Q: What does ML-r2SCAN meta-GGA give for Sr9Am2CdRh2O16 [No. 12] (remark: without LO-TO splitting)?
A: The highest Γ-point phonon frequency is 581 cm-1.

Q: What does ML-HSE06 hybrid DFT give for La2NiSnO6 [P31] (remark: without LO-TO splitting)?
A: The highest Γ-point phonon frequency is 680 cm-1.